Learned estimates of DFT results for known or invented materials

Ti5Si3 contact to Cd2SeTe (110) by ML-r2SCAN => interfacial energy 0.7 J m-2
YRh5 on 6H-SiC(000-1) by ML-r2SCAN => interfacial energy -0.5 J m-2